Within ML-r²SCAN, Be4LiP3 (space group P21/m) is found to have a mean electron mass of 0.37 m_e. the Ni(001)/ZnTiO3(0001) interface was studied in ML-r2SCAN+rVV10 (remark: this method failed a lab check), where its work of separation equals 1.49 J/m². non-crystalline S35Sb8Se57 was studied in ML-r2SCAN+rVV10 (remark: a learned potential made the glass), where its formation energy equals 0.08 eV/atom. non-crystalline Ge0.83Al0.17OxNy (N/(N+O) = 0.4) was studied in an ML model of a learned potential, where its density equals 3.80 g/cm³. NiNpRbSe3 (space group P21/m) was studied in ML-r2SCAN+rVV10, where its estimated band gap equals 0.00 eV. Within ML-r²SCAN, MgIr on amorphous HfO2 with 7 O/nm² between them (remark: a learned potential made the glass) is found to have a unrelaxed work of separation of 3.67 J/m². amorphous SiO2/HfO2 with an oxide layer of 75% Dy and 25% Li was studied in ML-r²SCAN (remark: a learned potential made the glass; this method failed a lab check; the HfO2 is largely crystalline), where its threshold shift equals -0.568 V. Within ML-HSE06 + spin-orbit coupling, InxAl1−xN (x = 0.1875)/Mg0.125Cd0.125Zn0.75O grown on Al0.0625Ga0.9375N(0001) (remark: this method failed a lab check) is found to have an electron barrier from the first layer into the second of -0.84 eV. Within ML-r2SCAN on a learned potential's paths, Te migration by the vacancy mechanism in ZnAl2As2Te (space group Cc) (charge: 2, path: the easiest) is found to have a migration barrier of 2.02 eV. Pnnm FeSe2(010) on I4mm BaSrTi2O6(100) [perovskite (110)], fit 2 was studied in ML-r2SCAN+rVV10 with HSE06 band edges, where its valence offset (film less substrate) equals 2.56 eV. Within ML-HSE, a Hg atom occupying a S lattice site in CdS2 (space group Pa-3) (remark: further charges may be stable) is found to have a transition level above valence band (+1/0) of 0.71 eV. Within ML-r2SCAN+rVV10 with HSE06 band edges, Pnma PtSi(100) on C2/m BiS2(10-1) (remark: this method failed a lab check) is found to have an electron barrier of 0.64 eV. Within ML-r²SCAN, the interface between Zr and α-Ga2O3(0001) is found to have an interface energy of -5.62 J/m². Cu7AgHg4Ge4S16 (space group Imm2) was studied in ML-r²SCAN, where its electronic permittivity by r2SCAN equals 10.2. NaTaO3/KTaxNb1−xO3 (x = 0.5) grown on BiAl0.5Sc0.5O3(001) was studied in an ML model of a dielectric-dependent hybrid + spin-orbit coupling (remark: this method failed a lab check), where its electron barrier from the first layer into the second equals -0.86 eV. Within an ML model of the study of adsorption in HSE06+D4 (starting from r2SCAN+rVV10's structures), the (0001) surface of Ir3RuTe8 (space group P-3m1) is found to have an adsorption energy of S by HSE06+D4 of 0.42 eV. Within an ML model of a dielectric-dependent hybrid + spin-orbit coupling, β-Al0.75In0.5Ga0.75O3/β-(AlxGa1−x)2O3 (x = 0.75) grown on β-In0.25Ga1.75O3(001) (remark: this method failed a lab check) is found to have a hole barrier from the first layer into the second of 0.33 eV. the Cr(110)–single-layer InSe interface was studied in ML-r2SCAN+rVV10, where its unrelaxed work of separation equals 4.02 J/m². BiInO3/PbZrO3 on PbHfO3(001) was studied in an ML model of a dielectric-dependent hybrid + spin-orbit coupling (remark: this method failed a lab check), where its hole barrier from the first layer into the second equals -0.09 eV. SrZrxSn1−xO3 (x = 0.5)/SrxPb1−xZrO3 (x = 0.5) grown on KTaO3(001) was studied in an ML model of a dielectric-dependent hybrid + spin-orbit coupling (remark: this method failed a lab check), where its hole barrier from the first layer into the second equals -1.55 eV. Within ML-HSE06 + spin-orbit coupling, AlAs1−xPx (x = 0.8125)/ZnxMg1−xS (x = 0.875) grown on GaAs(001) (remark: this method failed a lab check) is found to have an electron barrier from the first layer into the second of 0.31 eV. Within ML-r²SCAN, a neutral Tl vacancy in TlF3 (space group Pm-3m) (Tl-rich) is found to have a defect formation energy of 9.91 eV. β-(AlxGa1−x)2O3 (x = 0.75)/β-(AlxIn1−x)2O3 (x = 0.75) grown on β-Al0.25In0.5Ga1.25O3(010) was studied in an ML model of a dielectric-dependent hybrid + spin-orbit coupling (remark: this method failed a lab check), where its hole barrier from the first layer into the second equals 0.12 eV. F4S2Sm2Sr (space group I4/mmm) was studied in ML-r2SCAN+rVV10, where its energy of formation equals -3.69 eV/atom.